Surrogate-model predictions

HfO2, N atom at an interstitial site, q = +1, monoclinic
functional: ML-r2SCAN
activation energy for migration: 2.35 eV